# Predictions of a model fitted to DFT (not calculations)

According to ML-r2SCAN+U and HSE06, NiCo2(PO4)2 [P21/c] has an ε(0) of 6.6. According to ML-r2SCAN, tetragonal Bi2In4Ba3O12 [I-42d, no. 122] has an ε(0) of 23.8. According to ML-r2SCAN+U and HSE06, TiTc2O6 [P42/mnm] has an ε(0) of 31.3. According to ML-r2SCANh, rhombohedral AlGdSiO [R-3m, no. 166] has an ε(0) of 20.5. At the ML-PBEsol+U level, monoclinic Ca10CoCr9O40 [C2, no. 5] shows an ε(0) of 11.0. According to ML-r2SCAN, orthorhombic ScNaP2Se6 [Fdd2, no. 43] has an ε(0) of 7.8. According to ML-r2SCAN, with HSE06's ε∞, orthorhombic KLiWO4·H2O [Pbca, no. 61] has an ε(0) of 5.80. At the ML-r2SCAN level, tetragonal BaC2 (barium acetylide) [P4_2/mnm, no. 136] shows an ε(0) of 9.9. At the ML-r2SCAN and r2SCAN+rVV10 level, orthorhombic Ra6SiGeS10 [Pnma, no. 62] shows an ε(0) of 12.4. According to ML-r2SCAN and PBEsol+U, LiAgGe2Cl6 [Pa-3] has an ε(0) of 10.1. According to ML-r2SCAN, TmWO4Cl [P-1] has an ε(0) of 8.4. At the ML-HSE06 level, Zr3HfSn4O12 [Pm] shows an ε(0) of 26.3. At the ML-r2SCAN and HSE06 level, monoclinic Gd2Ge2O7 (gadolinium pyrogermanate) [C2/m, no. 12] shows an ε(0) of 10.6. According to ML-r2SCAN and r2SCAN+rVV10, AgLiTe [P4/nmm] has an ε(0) of 13.6. According to ML-r2SCAN, rhombohedral GaBiTl2S4 [R-3m, no. 166] has an ε(0) of 61.9. At the ML-r2SCAN level, AlAsO4 [Pbcn] shows an ε(0) of 13.0. According to ML-r2SCAN, rhombohedral Li2TeO4 (lithium tellurate) [R-3, no. 148] has an ε(0) of 5.59. According to ML-HSE06, rhombohedral Sn2TiO6Te [R3, no. 146] has an ε(0) of 22.9. At the ML-r2SCANh level, Zn2SnGeN4 [Pmn21] shows an ε(0) of 10.5. According to ML-r2SCAN, nalipoite (Li2NaPO4) has an ε(0) of 5.75. According to ML-r2SCAN and HSE06, orthorhombic HfY2O5 [Cmcm, no. 63] has an ε(0) of 11.4. At the ML-r2SCAN and r2SCAN+rVV10 level, monoclinic NiSb2F8 [C2/m, no. 12] shows an ε(0) of 9.9. At the ML-r2SCAN and r2SCAN+rVV10 level, ScPSe4 [P-1] shows an ε(0) of 9.7. According to ML-r2SCAN, triclinic GaLaN2 [P-1, no. 2] has an ε(0) of 27.2. At the ML-r2SCAN+U, with HSE06's ε∞ level, FeAsO3(SO4) [P-3m1] shows an ε(0) of 9.5. According to ML-r2SCAN, CaP [P-6m2] has an ε(0) of 12.4. According to ML-r2SCAN, hexagonal ReGa2ZnBO9 [P-62m, no. 189] has an ε(0) of 15.3. According to ML-r2SCAN, tetragonal BeZnS2 [I-42d, no. 122] has an ε(0) of 8.1. According to ML-r2SCAN, orthorhombic Ca2SiAg2SnF10 [Pbcm, no. 57] has an ε(0) of 11.6. According to ML-r2SCAN and r2SCAN+rVV10, trigonal Tl3SCl [P31m, no. 157] has an ε(0) of 21.7. According to ML-r2SCAN, triclinic Zr5YSrRb11As12 [P1, no. 1] has an ε(0) of 12.3. According to ML-r2SCAN, hexagonal Y2O2HfN2 [P6_3/mmc, no. 194] has an ε(0) of 23.2.